Values estimated by a neural network (not simulated directly)

When the PbI₂ monolayer/Au(110) interface is calculated with ML-r2SCAN+rVV10, the unrelaxed work of separation W_sep is 0.48 J m-2.
When the HfSe₂ monolayer/MoSi₂(110) interface is calculated with ML-r2SCAN+rVV10, the unrelaxed work of separation W_sep is 0.74 J m-2.
When monolayer GaS on RuAl(110) is calculated with ML-r2SCAN+rVV10, the unrelaxed work of separation W_sep is 1.20 J m-2.
When the antimonene monolayer/Ag(100) interface is calculated with ML-r2SCAN+rVV10, the unrelaxed work of separation W_sep is 0.89 J m-2.
We ran ML-r2SCAN+rVV10 on the Sb₂Te₃ monolayer/Ta₂Se interface and found that its unrelaxed work of separation W_sep is 0.31 J m-2.
We ran ML-r2SCAN+rVV10 on monolayer Bi2Te3 on TaN(110) and found that its unrelaxed work of separation W_sep is 2.73 J m-2.
We ran ML-r2SCAN+rVV10 on the arsenene monolayer/NbC(100) interface and found that its unrelaxed work of separation W_sep is 0.82 J m-2.
We ran ML-r2SCAN+rVV10 on the PdSe₂ monolayer/NbC(100) interface and found that its unrelaxed work of separation W_sep is 1.24 J m-2.
When monolayer arsenene on Co(10-10) is calculated with ML-r2SCAN+rVV10, the unrelaxed work of separation W_sep is 2.03 J m-2.
When the GaTe monolayer/TaN(100) interface is calculated with ML-r2SCAN+rVV10, the unrelaxed work of separation W_sep is 1.34 J m-2.
We ran ML-r2SCAN+rVV10 on monolayer BiOI on graphite and found that its unrelaxed work of separation W_sep is 0.26 J m-2.
We ran ML-r2SCAN+rVV10 on the Bi₂Se₃ monolayer/Al(110) interface and found that its unrelaxed work of separation W_sep is 1.12 J m-2.
We ran ML-r2SCAN+rVV10 on the ZrNCl monolayer/NiSi₂(110) interface and found that its unrelaxed work of separation W_sep is 0.28 J m-2.
When the α-In₂Se₃ monolayer (octahedral In down)/W(100) interface is calculated with ML-r2SCAN+rVV10, the unrelaxed work of separation W_sep is 5.52 J m-2.
We ran ML-r2SCAN+rVV10 on the BiOBr monolayer/Al(110) interface and found that its unrelaxed work of separation W_sep is 0.31 J m-2.
We ran ML-r2SCAN+rVV10 on the WSSe monolayer (Se side down)/Fe(110) interface and found that its unrelaxed work of separation W_sep is 1.19 J m-2.
We ran ML-r2SCAN+rVV10 on the PdSe₂ monolayer/Ru(10-11) interface and found that its unrelaxed work of separation W_sep is 4.43 J m-2.
We ran ML-r2SCAN+rVV10 on monolayer SnS2 on Sn(100) and found that its unrelaxed work of separation W_sep is 0.45 J m-2.
We ran ML-r2SCAN+rVV10 on the Bi₂Se₃ monolayer/PtTe interface and found that its unrelaxed work of separation W_sep is 0.31 J m-2.
We ran ML-r2SCAN+rVV10 on monolayer MoS2 on Mo(100) and found that its unrelaxed work of separation W_sep is 2.69 J m-2.
We ran ML-r2SCAN+rVV10 on the MoSi₂N₄ monolayer/NiSi₂(111) interface and found that its unrelaxed work of separation W_sep is 0.31 J m-2.
We ran ML-r2SCAN+rVV10 on the SnS monolayer/NbC(100) interface and found that its unrelaxed work of separation W_sep is 0.76 J m-2.
We ran ML-r2SCAN+rVV10 on monolayer BiOI on ZrC(100) and found that its unrelaxed work of separation W_sep is 0.38 J m-2.
We ran ML-r2SCAN+rVV10 on the ZrSe₂ monolayer/Pt₃Sn(111) interface and found that its unrelaxed work of separation W_sep is 0.99 J m-2.
We ran ML-r2SCAN+rVV10 on the MoSSe monolayer (S side down)/Fe(110) interface and found that its unrelaxed work of separation W_sep is 1.65 J m-2.
When the GeSe monolayer/HfN(100) interface is calculated with ML-r2SCAN+rVV10, the unrelaxed work of separation W_sep is 1.68 J m-2.
When the MoSi₂N₄ monolayer/NbN(100) interface is calculated with ML-r2SCAN+rVV10, the unrelaxed work of separation W_sep is 0.66 J m-2.
We ran ML-r2SCAN+rVV10 on monolayer SnSe2 on ZrSiTe and found that its unrelaxed work of separation W_sep is 0.26 J m-2.
When the HfS₂ monolayer/Ru(11-20) interface is calculated with ML-r2SCAN+rVV10, the unrelaxed work of separation W_sep is 2.78 J m-2.
We ran ML-r2SCAN+rVV10 on the MoSSe monolayer (Se side down)/WSi₂(110) interface and found that its unrelaxed work of separation W_sep is 0.83 J m-2.
When the SnO monolayer/HfTe₂ interface is calculated with ML-r2SCAN+rVV10, the unrelaxed work of separation W_sep is 0.20 J m-2.
We ran ML-r2SCAN+rVV10 on the PtSe₂ monolayer/CoSi₂(111) interface and found that its unrelaxed work of separation W_sep is 0.71 J m-2.